Estimated by a model fitted to DFT

SiS2(010) on top of SrZnF4(001) was studied in ML-predicted r²SCAN+rVV10, where its separation work equals 0.39 J/m^2. Cu2MgSiSe4(110) on top of BaTe2(112) was studied in ML-predicted r²SCAN+rVV10, where its separation work equals 0.63 J/m^2. Within ML-predicted r²SCAN+rVV10, Sr2SnS4(100) on top of MgTe2(100) is found to have a separation work of 0.37 J/m^2. Within ML-predicted r²SCAN+rVV10, HfB12(100) on top of Ti2O3(01-12) is found to have a separation work of 2.79 J/m^2. Within ML-predicted r²SCAN+rVV10, Si-terminated Mo3Si(110) with a Cu(001) overlayer (remark: this method has passed no lab check, and failed one on pairs that react) is found to have an ideal work of separation (W_sep) of 3.42 J/m^2. Within ML-predicted r²SCAN+rVV10, P6/mmm LaCu2(10-11) on P4/mmm Sr2Nb5O9(001) is found to have a separation work of 1.64 J/m^2. Within ML-predicted r²SCAN+rVV10, hexagonal BN(0001) on top of NaI(100) is found to have a separation work of 0.23 J/m^2. Ru(0001) on top of Na3P(0001) was studied in ML-predicted r²SCAN+rVV10 (remark: this method failed a lab check: work of separation), where its separation work equals 1.44 J/m^2. Within ML-predicted r²SCAN+rVV10, P-62m TaN(10-11) on I-42d AgGaSe2(101) (remark: this method failed a lab check: work of separation) is found to have a separation work of 1.36 J/m^2. Within ML-predicted r²SCAN+rVV10, PdTe2(0001) on top of Ru5Si3(010) is found to have a separation work of 1.86 J/m^2. V(100) on top of SrZn2As2(10-11) was studied in ML-predicted r²SCAN+rVV10 (remark: this method failed a lab check: work of separation), where its separation work equals 2.28 J/m^2. Fd-3m LaMg2(111) on I-4 Ni3P(110) was studied in ML-predicted r²SCAN+rVV10, where its separation work equals 2.65 J/m^2. ε-GaSe(0001) on top of Ca4P2O(001) was studied in ML-predicted r²SCAN+rVV10, where its separation work equals 0.37 J/m^2. Ba3As2O8(01-12) on top of MnSe(100) was studied in ML-predicted r²SCAN+rVV10, where its separation work equals 0.84 J/m^2. Within ML-predicted r²SCAN+rVV10, Pmmn CuTe(001) on P-62m CaAgAs(10-10) (remark: this method failed a lab check: work of separation) is found to have a separation work of 0.72 J/m^2. Within ML-predicted r²SCAN+rVV10, P63/mmc NiSb(10-10) on Fm-3m CdF2(111) (remark: this method failed a lab check: work of separation) is found to have a separation work of 0.32 J/m^2.